{"compound": "C14H16S4", "space_group": "P-1", "method": "ML-HSE06+D3", "formation energy [eV per atom]": -0.02}
{"compound": "interface between Co(0001) and rhombohedral perovskite-structured LaAlO3(10−14)", "method": "ML-r2SCAN+rVV10", "remark": "this method failed a lab check", "work of separation W_sep [J/m^2]": 1.40}
{"compound": "melt-quenched amorphous Ga20Fe9Se71", "method": "ML-r2SCAN+rVV10", "remark": "a learned potential made the glass", "material density [g/cc]": 4.56}
{"compound": "GaLiO3", "space_group": "P2_1/m", "method": "ML-r2SCAN+U and HSE06", "static relative permittivity": 9.2}
{"compound": "Fm-3m BaO(100)/I4/mmm RbAgO(100) interface", "method": "ML-r2SCAN+rVV10 with HSE06 band edges", "VBO (BaO relative to RbAgO) [eV]": 0.60}
{"compound": "Ni with H in solid solution (900 K)", "method": "ML-r2SCAN", "grain boundary segregation free energy [eV]": -0.26}
{"compound": "amorphous Ti1O1.71N0.19 on GaAs", "method": "ML-r2SCAN with hybrid band edges", "remark": "a learned potential made the glass; this method failed a lab check", "CBO (Ti1O1.71N0.19 relative to GaAs) [eV]": 0.42}
{"compound": "Ca3In2O6", "space_group": "I4/mmm", "method": "ML-r2SCAN", "estimated energy band gap [eV]": 1.52}
{"compound": "amorphous B57N22Si15O6 at 2.915 g/cm³", "method": "ML-r2SCAN", "remark": "a learned potential made the glass", "static dielectric constant": 14.8}
{"compound": "interface of LaScO3 with La0.5Bi0.5Al0.25Sc0.75O3 (substrate: GdScO3(001))", "method": "an ML model of a dielectric-dependent hybrid + spin-orbit coupling", "remark": "this method failed a lab check", "CBO (La0.5Bi0.5Al0.25Sc0.75O3 relative to LaScO3) [eV]": -1.70}
{"compound": "Cu2FeBiLa4", "space_group": "I-42m", "method": "ML-r2SCAN", "remark": "without LO-TO splitting", "highest phonon wavenumber at q = 0 (without LO–TO splitting) [cm^-1]": 152}
{"compound": "P6/mmm ThNi2(0001) on P63mc AlN(11-20)", "method": "ML-r2SCAN+rVV10 with HSE06 band edges", "remark": "this method failed a lab check", "n-type SBH [eV]": 3.03}
{"compound": "CdO3(100)", "space_group": "Aea2", "method": "ML-r2SCAN+rVV10", "E_vac − E_VBM [eV]": 5.37}
{"compound": "LuOF (lutetium oxide fluoride)", "space_group": "R-3m", "method": "ML-r2SCAN", "static relative permittivity": 12.5}
{"compound": "Li3Ca2PN4", "space_group": "P21/m", "method": "ML-HSE06", "estimated energy band gap [eV]": 3.48}
{"compound": "Sb3Ag gate on ZrO2", "method": "ML-r2SCAN", "remark": "a learned potential made the glass; this method failed a lab check", "effective workfunction Φ_eff [eV]": 4.57}
{"compound": "Cs2K7", "space_group": "R-3m", "method": "ML-r2SCAN", "estimated energy band gap [eV]": 0.00}
{"compound": "largely disordered Pt3Sr gate on Al2O3", "method": "ML-r2SCAN", "remark": "a learned potential made the glass", "unrelaxed work of separation [J/m^2]": 2.23}
{"compound": "Ca3GeO5", "space_group": "P-43m", "method": "ML-HSE06", "electronic part of the relative permittivity (εel)": 2.94}
{"compound": "Pb(111) on SiO2(0001) (quartz structure)", "method": "ML-r2SCAN+rVV10 with HSE06 band edges", "n-type SBH [eV]": 1.85}
{"compound": "MgCd2Se3", "space_group": "Cmc2_1", "method": "ML-HSE06", "electronic part of the relative permittivity (εel)": 5.24}
{"compound": "TlLa2NpO8(016)", "space_group": "P2/m", "method": "ML-r2SCAN", "specific surface energy [J/m^2]": 0.62}
{"compound": "interface of KTaO3 with Ba0.5Sr0.5TiO3 (substrate: SrTiO3(001))", "method": "an ML model of a dielectric-dependent hybrid + spin-orbit coupling", "remark": "this method failed a lab check", "CBO (Ba0.5Sr0.5TiO3 relative to KTaO3) [eV]": -0.03}
{"compound": "Pt3CuSn4", "space_group": "P-3m1", "system": "(10-12) surface", "method": "ML-r2SCAN", "WF [eV]": 4.58}